Learned estimates of DFT results for real and hypothetical materials (not first-principles results):

AcYNbBO7 in P2/c | ML-r2SCAN+rVV10 | CBM effective mass 3.6 m0
intermetallic TcTaAl₂(001) surface in Amm2 | an ML model of the study of adsorption in HSE06 (starting from r2SCAN's structures) | HSE06-calculated carbon adsorption energy ΔE_C 1.82 eV
GaSb covered by amorphous Al₀.₈B₀.₂O₁.₂ | ML-r2SCAN with hybrid band edges (remark: a learned potential made the glass; this method failed a lab check) | electron barrier height 2.64 eV
Ir(001) on KBr(001) (rock salt structure) | ML-r2SCAN+rVV10 with HSE06 band edges | n-type Schottky barrier height 2.58 eV
Rb₂Ni(CO₃)₂ in Pnnm | ML-r2SCAN+U | estimated band gap 3.65 eV
Ge–Al₀.₈₁₂₅Ga₀.₁₈₇₅P₀.₈₇₅Sb₀.₁₂₅ heterointerface on a (001) GaAs substrate | ML-HSE06 + spin-orbit coupling (remark: this method failed a lab check) | VBM of the first layer relative to the second layer 1.10 eV
Be(0001) on a NbSi₂(0001) (C40 structure) substrate | ML-r2SCAN+rVV10 (remark: this method failed a lab check) | ideal work of separation (W_sep) 3.44 J m⁻²
monolayer WSi2N4 on TaN(110) | ML-r2SCAN+rVV10 with HSE06 band edges (remark: this method failed a lab check) | n-type Schottky barrier height 0.46 eV